Machine-learning estimates, not calculations

ML-r²SCAN+rVV10 gives the CsCl-type NdCd(110)/tetragonal Y2BiO2(103) interface a work of separation of 1.42 J/m².

ML-r²SCAN+rVV10 predicts that the fcc Ac(111)/tetragonal AlGaAs2(001) [zincblende (100)] interface (remark: this method failed a lab check: work of separation) has a work of separation of 1.87 J/m².